A fitted model's guesses for known or invented materials (not first-principles results):

When the CdBr2O6 bilayer is calculated with ML-r²SCAN+rVV10 (remark: this method failed a lab check), the work of separation W_sep is 0.56 J/m^2.

We ran ML-r²SCAN+rVV10 on Ni4OCl6 (P63mc) and found that its heat of formation is -1.0 eV atom⁻¹.

We ran ML-DFT (r2SCAN) on Ta6Mn4NbV (P4/mmm) and found that its heat of formation is -0.1 eV atom⁻¹.

When ordered MnAl0.5Ga0.5Co2N (P-42m) is calculated with ML-DFT (r2SCAN), the bulk resistivity at room temperature is 45 μΩ·cm.

When amorphous silicon boron aluminum calcium oxynitride (B/(Si+B+Al+Ca) = 0.11, Al/(Si+B+Al+Ca) = 0.08, Ca/(Si+B+Al+Ca) = 0.04, N/(N+O) = 0.55) is calculated with ML-DFT (r2SCAN) (remark: a learned potential made the glass), the DC dielectric constant is 6.9.

We ran ML-DFT (r2SCAN) on NbSi (P213) and found that its shear modulus of elasticity is 92 GPa.

When Nd3Pd2O7 (I4/mmm) is calculated with ML-hybrid DFT (HSE06) (remark: 4f levels left out), the predicted band gap is 0.0 eV.

When WS2 (0001) [P63/mmc] on AlInN2 (100) [Pmc21] [wurtzite (11-20)] is calculated with ML-r²SCAN+rVV10 (remark: this method failed a lab check), the W_sep is 0.4 J/m^2.

We ran ML-r²SCAN+rVV10 on the (20-1) Ba2Sr2Pt surface (C2/m) and found that its surface formation energy is 0.3 J/m^2.

When the (100) Mg6Sc2In surface (Immm) is calculated with ML-DFT (r2SCAN), the CO adsorption energy (r2SCAN) is -2.2 eV.

We ran ML-r²SCAN+rVV10 on the (0001) Sn3TiO8 surface (R-3m) and found that its E_vac − E_VBM is 8.6 eV.

When the (20-1) surface of Cu5Si2Te8 (C2/m) is calculated with ML-r²SCAN+rVV10, the surface formation energy is 0.3 J/m^2.